Estimates from a network trained on simulations for real and hypothetical materials (not simulated directly):

| Compound | Space group | Case | Functional | Remark | Result |
|---|---|---|---|---|---|
| Pu4PF11 | P1 | - | ML-r2SCAN+U | - | mean electron effective mass 31 m_e |
| cubic Ge1 Np4 O8 | F-43m | - | ML-HSE06 | - | formation energy -3.05 eV/atom |
| lanthanum niobate–4H-SiC interface | - | - | ML-r2SCAN with hybrid band edges | a learned potential made the glass; this method failed a lab check | electron barrier -0.06 eV |
| orthorhombic Ba1 Mg1 N3 Ta1(011) surface | Cmcm | - | ML-r2SCAN | - | surface energy 1.09 J/m2 |
| cubic Co2 Mg1 O4 | Fd-3m | - | ML-r2SCAN+U | without LO-TO splitting | highest zone-center phonon frequency 709 cm-1 |
| Mn2Ga2Ge2Se3 | P-3 | (2-1-12) surface | ML-r2SCAN+rVV10 | - | ionization energy 4.83 eV |
| tetragonal Ag1 Cs1 O1 | I4/mmm | Cl_O | ML-r2SCAN+rVV10 with HSE06 band edges | further charges may be stable | transition level above valence band (0/-1) 2.15 eV |
| Pd3P contact on AlGaSb2(110) | - | - | ML-r2SCAN | - | interface energy 0.03 J/m² |
| orthorhombic Pd3 Ru3 Ta2 | Pmmm | - | ML-PBEsol | - | shear modulus 145 GPa |
| monoclinic Ba1 Ca3 O16 Te4(010) surface | P2 | - | ML-r2SCAN | - | surface energy 0.73 J/m2 |
| rhombohedral Co3 N5 P1 Sc1 Ti4 | R3 | - | ML-r2SCAN | - | mean linear thermal expansion at 300 K 7.5 ppm/K |
| monoclinic As4 Co3 F6 O6 | Cm | - | ML-r2SCAN | - | hole mass 17.4 m_e |
| triclinic Mg5 O15 Sb4(10-3) surface | P1 | - | ML-r2SCAN | - | ionization energy 6.74 eV |
| orthorhombic Be1 F4 Na2 | Ama2 | - | ML-r2SCAN | - | mean electron effective mass 0.63 m_e |
| orthorhombic Ag1 Ga1 Ge2 P4 | Pbcm | - | ML-r2SCAN | - | shear modulus 45.0 GPa |
| tetragonal Mg1 O5 Sr4 | P4/nmm | - | ML-HSE06, on the structure from r2SCAN | - | electronic permittivity 3.33 |
| Si0.14As0.25Te0.4Se0.21 glass | - | - | ML-r2SCAN+D3 | a learned potential made the glass | estimated gap without tail states 1.33 eV |
| silica/AgSb interface | - | - | ML-r2SCAN | a learned potential made the glass; this method failed a lab check | effective work function 4.21 eV |
| AgTlMnO4 | P63 | - | ML-r2SCAN | - | mean electron effective mass 0.78 m_e |
| TaOxNy glass (O:N = 74:26) | - | - | ML-r2SCAN | a learned potential made the glass | static dielectric constant 23.2 |
| monoclinic Cu12 Ge1 Mg2 Pt1 Sb4 | P21/c | - | ML-r2SCAN | - | plasma frequency 3.73 eV |
| Fddd titanium digermanide (111) on top of Cm ScAl3N4(010) [wurtzite (11-20)] | - | - | ML-r2SCAN+rVV10 with HSE06 band edges | this method failed a lab check | electron barrier 2.20 eV |
| triclinic Cr1 O24 Sc7 Y8 | P-1 | Y_Cr | ML-r2SCAN with HSE06 band edges | further charges may be stable | transition level above valence band (0/-1) 4.22 eV |
| Mg3Ni8Sn | R3m | - | ML-r2SCAN | - | plasma frequency 3.63 eV |